Surrogate-model predictions

Sn(101)/MgTa2O6(101) by ML-estimated r2SCAN+rVV10 (remark: this method failed a lab check: work of separation) -> work per unit area to separate the interface into two free surfaces 0.53 J m⁻²
Pnma ZrGe(001) on P-3m1 Sb2Te(0001) by ML-estimated r2SCAN+rVV10 -> work per unit area to separate the interface into two free surfaces 0.92 J m⁻²
Ti(0001)/HfB12(111) by ML-estimated r2SCAN+rVV10 -> work per unit area to separate the interface into two free surfaces 8.65 J m⁻²
Mo3B2(201)/TmAu(110) by ML-estimated r2SCAN+rVV10 -> work per unit area to separate the interface into two free surfaces 3.3 J m⁻²